A fitted model's guesses (not calculations):

crystal & method & remark & result \\
\hline
trigonal SiO₂(01-11) covered by monoclinic La₂Si₂O₇(011) & ML-r2SCAN+rVV10 with HSE06 band edges & - & hole barrier from La₂Si₂O₇ into SiO₂ 1.5 eV \\
cubic Dy₂O₃(110) covered by rhombohedral KDyS₂(10-14) & ML-r2SCAN+rVV10 with HSE06 band edges & 4f levels left out & hole barrier from KDyS₂ into Dy₂O₃ 1.6 eV \\
cubic GaSb(111)A covered by tetragonal AgInSe₂(110), lattice match 2 & ML-r2SCAN+rVV10 with HSE06 band edges & - & hole barrier from AgInSe₂ into GaSb -0.9 eV \\
I4/mmm RbAgO(100) on I4/mmm PbF4(001) & ML-r2SCAN+rVV10 with HSE06 band edges & - & hole barrier from RbAgO into PbF₄ 3.0 eV \\
cubic Ba₂MgWO₆(110) covered by monoclinic LuNbO₄(110), lattice match 2 & ML-r2SCAN+rVV10 with HSE06 band edges & - & hole barrier from LuNbO₄ into Ba₂MgWO₆ -0.1 eV \\
tetragonal BaZrN₂(001) covered by cubic Si(100) & ML-r2SCAN+rVV10 with HSE06 band edges & - & hole barrier from Si into BaZrN₂ 0.8 eV \\
cubic CoAl₂O₄(100) covered by rhombohedral SrNiF₆(11-20) & ML-r2SCAN+rVV10 with HSE06 band edges & - & hole barrier from SrNiF₆ into CoAl₂O₄ -2.1 eV \\
rhombohedral ZnSnF₆(01-12) covered by tetragonal CaMoO₄(001) & ML-r2SCAN+rVV10 with HSE06 band edges & - & hole barrier from CaMoO₄ into ZnSnF₆ 2.0 eV \\
cubic TlCl(110) covered by hexagonal AlN(11-20) & ML-r2SCAN+rVV10 with HSE06 band edges & - & hole barrier from AlN into TlCl -0.2 eV \\
orthorhombic P(010) covered by tetragonal InGaAs₂(100) [zincblende (110)] & ML-r2SCAN+rVV10 with HSE06 band edges & - & hole barrier from InGaAs₂ into P -0.3 eV \\
monoclinic In₆S₇(100) covered by rhombohedral NaScO₂(10-14) & ML-r2SCAN+rVV10 with HSE06 band edges & - & hole barrier from NaScO₂ into In₆S₇ -2.0 eV \\
monoclinic BiVO₄(010) covered by tetragonal HfGeO₄(112) & ML-r2SCAN+rVV10 with HSE06 band edges & - & hole barrier from HfGeO₄ into BiVO₄ -0.7 eV \\
P-4m2 HgCdTe2(100) [zincblende (110)] on P3221 SiO2(10-10) & ML-r2SCAN+rVV10 with HSE06 band edges & - & hole barrier from HgCdTe₂ into SiO₂ 3.7 eV \\
P63/mmc Li3As(0001) on Pm-3m BaSnO3(100) & ML-r2SCAN+rVV10 with HSE06 band edges & - & hole barrier from Li₃As into BaSnO₃ 2.9 eV \\
tetragonal Ag₂ZnSnS₄(001) covered by cubic ZnSe(110) & ML-r2SCAN+rVV10 with HSE06 band edges & - & hole barrier from ZnSe into Ag₂ZnSnS₄ -0.9 eV \\
orthorhombic Ca₃SiO(110) covered by rhombohedral BaTiF₆(01-12) & ML-r2SCAN+rVV10 with HSE06 band edges & - & hole barrier from BaTiF₆ into Ca₃SiO -6.2 eV \\
monoclinic BiVO₄(010) covered by cubic K₂S(110) & ML-r2SCAN+rVV10 with HSE06 band edges & - & hole barrier from K₂S into BiVO₄ 1.2 eV \\
cubic ScN(100) covered by tetragonal SrO₂(001) & ML-r2SCAN+rVV10 with HSE06 band edges & - & hole barrier from SrO₂ into ScN -2.1 eV \\
orthorhombic PbO(100) covered by orthorhombic SrCO₃(101) & ML-r2SCAN+rVV10 with HSE06 band edges & - & hole barrier from SrCO₃ into PbO -1.3 eV \\
tetragonal InGaP₂(100) [zincblende (110)] covered by hexagonal YSF(0001) & ML-r2SCAN+rVV10 with HSE06 band edges & - & hole barrier from YSF into InGaP₂ -1.7 eV \\
P63/mmc MoSe2(0001) on Pbam Bi2Al4O9(010), fit 2 & ML-r2SCAN+rVV10 with HSE06 band edges & - & hole barrier from MoSe₂ into Bi₂Al₄O₉ 1.2 eV \\
cubic Rb₂SnCl₆(100) covered by orthorhombic ZrO₂(100) & ML-r2SCAN+rVV10 with HSE06 band edges & - & hole barrier from ZrO₂ into Rb₂SnCl₆ -0.1 eV \\
rhombohedral RbYS₂(0001) covered by hexagonal ScAl₃C₃(0001) & ML-r2SCAN+rVV10 with HSE06 band edges & - & hole barrier from ScAl₃C₃ into RbYS₂ 2.6 eV \\
cubic K₂O(110) covered by trigonal TiS₂(0001) & ML-r2SCAN+rVV10 with HSE06 band edges & - & hole barrier from TiS₂ into K₂O 0.4 eV \\
cubic CaF₂(111) covered by trigonal La₂O₂Se(0001) & ML-r2SCAN+rVV10 with HSE06 band edges & - & hole barrier from La₂O₂Se into CaF₂ 4.6 eV \\
Fm-3m Na2S(111) on F-43m SiGe(110) & ML-r2SCAN+rVV10 with HSE06 band edges & - & hole barrier from Na₂S into SiGe -0.9 eV \\
R-3m Sb2Te3(0001) on I-43d Bi4Si3O12(110) & ML-r2SCAN+rVV10 with HSE06 band edges & - & hole barrier from Sb₂Te₃ into Bi₄Si₃O₁₂ 2.6 eV \\
tetragonal XeIF₇(112) covered by trigonal La₂O₂Se(01-11) & ML-r2SCAN+rVV10 with HSE06 band edges & - & hole barrier from La₂O₂Se into XeIF₇ 3.3 eV \\
rhombohedral CaCN₂(01-12) covered by cubic MgS(100) & ML-r2SCAN+rVV10 with HSE06 band edges & - & hole barrier from MgS into CaCN₂ 0.5 eV \\
cubic Mg₂Sn(110) covered by InSe(0001) (P6₃/mmc) & ML-r2SCAN+rVV10 with HSE06 band edges & - & hole barrier from InSe into Mg₂Sn -1.4 eV \\
orthorhombic Ba₂ZnSb₂(010) covered by hexagonal CaIn₂P₂(0001) & ML-r2SCAN+rVV10 with HSE06 band edges & - & hole barrier from CaIn₂P₂ into Ba₂ZnSb₂ 0.2 eV \\
monoclinic Lu₂WO₆(100) covered by cubic ZnRh₂O₄(110) & ML-r2SCAN+rVV10 with HSE06 band edges & - & hole barrier from ZnRh₂O₄ into Lu₂WO₆ 2.1 eV \\